Learned estimates of DFT results for possibly hypothetical materials (not first-principles results):

compound, space group, theory, Debye temp. (from avg. phonon frequency) [K]
Mn3Ge2As4Rh4S8, "P3m1, #156", ML-r²SCAN, 396
SrLa2RuO6, "P21/c, #14", ML-r²SCAN, 548